Surrogate-model predictions

Calculations on HfW2 (110) [Fd-3m] deposited on TiTc (110) [Pm-3m] with estimated r2SCAN+rVV10 yield a work of separation of 5.3 J/m².

With estimated r2SCAN+rVV10, we obtain for FeNi3 (110) [Pm-3m] deposited on ruthenium (0001) [P63/mmc] a work of separation of 4.4 J/m².

Calculations on SrSn2As2 (0001) [R-3m] deposited on platinum diselenide (0001) [P-3m1] with estimated r2SCAN+rVV10 yield a work of separation of 0.4 J/m².

Calculations on LaMg (100) [Pm-3m] deposited on strontium nitride iodide (10-11) [R-3m] with estimated r2SCAN+rVV10 (remark: this method failed a lab check: work of separation) yield a work of separation of 0.8 J/m².

Calculations on ZrPtGe (001) [Pnma] deposited on dinickel boride (101) [I4/mcm] with estimated r2SCAN+rVV10 yield a work of separation of 3.8 J/m².

Calculations on Fm-3m Co2FeAl(111) on P-3m1 SrMg2As2(0001) with estimated r2SCAN+rVV10 (remark: this method failed a lab check: work of separation) yield a work of separation of 1.5 J/m².

With estimated r2SCAN+rVV10, we obtain for CoPt (001) [P4/mmm] deposited on magnesium silicon arsenide (101) [I-42d] (remark: this method failed a lab check: work of separation) a work of separation of 3.1 J/m².

Calculations on technetium (0001) [P63/mmc] deposited on zinc fluoride (101) [P42/mnm] with estimated r2SCAN+rVV10 (remark: this method failed a lab check: work of separation) yield a work of separation of 1.3 J/m².

Calculations on Ni3Sn4 (001) [C2/m] deposited on platinum (111) [Fm-3m] with estimated r2SCAN+rVV10 yield a work of separation of 3.4 J/m².

With estimated r2SCAN+rVV10, we obtain for CuPd(110) on ZnF2(110) (rutile structure) (remark: this method failed a lab check: a work of adhesion's change between two substrates) a work of separation of 0.8 J/m².

Calculations on TaMoN (001) [P4/nmm] deposited on vanadium aluminum carbide (10-10) [P63/mmc] with estimated r2SCAN+rVV10 yield a work of separation of 1.4 J/m².

With estimated r2SCAN+rVV10, we obtain for dysprosium dihydride (111) [Fm-3m] deposited on RuGa2 (010) [Fddd] (remark: this method failed a lab check: work of separation) a work of separation of 2 J/m².

With estimated r2SCAN+rVV10, we obtain for scandium monogermanide (001) [Cmcm] deposited on Bi3Se4 (0001) [R-3m] a work of separation of 1.2 J/m².

Calculations on niobium carbide (100) [Fm-3m] deposited on holmium (0001) [P63/mmc] with estimated r2SCAN+rVV10 yield a work of separation of 3 J/m².

Calculations on dihafnium silicide (001) [I4/mcm] deposited on LaAsTe (101) [Pnma] with estimated r2SCAN+rVV10 (remark: this method failed a lab check: work of separation) yield a work of separation of 1.9 J/m².

Calculations on P-43m Cu3TaSe4(110) on F-43m GaP(110) with estimated r2SCAN+rVV10 yield a work of separation of 0.9 J/m².

With estimated r2SCAN+rVV10, we obtain for P63/mmc Ta3AlC2(0001) on Pbcn CaNb2O6(010) (remark: this method failed a lab check: work of separation) a work of separation of 2.4 J/m².

With estimated r2SCAN+rVV10, we obtain for YGe (001) [Cmcm] deposited on calcium sulfide (100) [Fm-3m] (remark: this method failed a lab check: work of separation) a work of separation of 0.9 J/m².

With estimated r2SCAN+rVV10, we obtain for LaPd3 (100) [Pm-3m] deposited on AuSn4 (110) [Ccce] a work of separation of 2.8 J/m².

Calculations on ditantalum nitride (0001) [P-31m] deposited on iron(II,III) oxide (111) [Fd-3m] with estimated r2SCAN+rVV10 yield a work of separation of 4.1 J/m².

With estimated r2SCAN+rVV10, we obtain for Pm-3m SrHg(100) on P63/mcm Zr5Si3(10-10) a work of separation of 2.2 J/m².

With estimated r2SCAN+rVV10, we obtain for cobalt (100) [Fm-3m] deposited on AuZn (111) [Pm-3m] a work of separation of 3.2 J/m².

Calculations on NdZn (111) [Pm-3m] deposited on lanthanum tristannide (111) [Pm-3m] with estimated r2SCAN+rVV10 yield a work of separation of 1.9 J/m².

Calculations on molybdenum monoboride (001) [I41/amd] deposited on Ti5Si4 (001) [P41212] with estimated r2SCAN+rVV10 yield a work of separation of 4 J/m².

Calculations on vanadium monoboride (010) [Cmcm] deposited on hafnium silicate (110) [I41/amd] with estimated r2SCAN+rVV10 (remark: this method failed a lab check: work of separation) yield a work of separation of 2 J/m².

With estimated r2SCAN+rVV10, we obtain for lead (100) [Fm-3m] deposited on pentamolybdenum trisilicide (100) [I4/mcm] a work of separation of 2.4 J/m².

Calculations on P63/mmc Zr(0001) on Pm-3m YAg(111) with estimated r2SCAN+rVV10 yield a work of separation of 2.5 J/m².

With estimated r2SCAN+rVV10, we obtain for vanadium monoboride (010) [Cmcm] deposited on Ni2In3 (01-11) [P-3m1] a work of separation of 3.7 J/m².

Calculations on TmMg (110) [Pm-3m] deposited on magnesium diboride (10-11) [P6/mmm] with estimated r2SCAN+rVV10 yield a work of separation of 2.5 J/m².

Calculations on dihafnium silicide (101) [I4/mcm] deposited on vanadium nitride (100) [Fm-3m] with estimated r2SCAN+rVV10 yield a work of separation of 2.5 J/m².

With estimated r2SCAN+rVV10, we obtain for V3B2 (100) [P4/mbm] deposited on platinum silicide (011) [Pnma] a work of separation of 4.5 J/m².

Calculations on Gd2BiO2 (103) [I4/mmm] deposited on platinum monogermanide (001) [Pnma] with estimated r2SCAN+rVV10 yield a work of separation of 1.1 J/m².